Estimated by a model fitted to DFT

formula	method	remark	separation work [J/m^2]
P63mc GaN(0001)A on P-6m2 GaSe(0001)	ML-estimated r2SCAN+rVV10	-	0.55
NaCl-type LiH (100)/tetragonal BaCu2O2 (001) interface	ML-estimated r2SCAN+rVV10	-	0.91
hexagonal TaSi2 (0001)/monoclinic As2S3 (010) interface	ML-estimated r2SCAN+rVV10	this method failed a lab check: work of separation	1.35
cubic CdS (100)/cubic CdSe (100) interface	ML-estimated r2SCAN+rVV10	-	0.93
Fm-3m Cu(110) on I-42d CdGeAs2(101)	ML-estimated r2SCAN+rVV10	this method failed a lab check: work of separation	1.71
cubic CdTe (110)/rhombohedral CsICl2 (10-11) interface	ML-estimated r2SCAN+rVV10	-	0.45
Cmcm ScSi(010) on Fm-3m Pd(110)	ML-estimated r2SCAN+rVV10	-	4.85
AuCu3-type TmIn3 (111)/orthorhombic Zr3AlN (001) interface	ML-estimated r2SCAN+rVV10	-	2.55